formula  symmetry  theory  imaginary part of the dielectric constant at a wavelength of 633 nm
Au3 Sn2 W2  #166  ML-r²SCAN  24.7
Ti2Cr9Fe4Ni3  P-3m1  ML-r²SCAN  28.4